Estimates for ideal, clean interfaces

When tetragonal InGaAs2(100) [zincblende (110)] covered by cubic GaAs(100) is calculated with surrogate r2SCAN+rVV10, the work of separation (WoS) is 0.85 J m-2.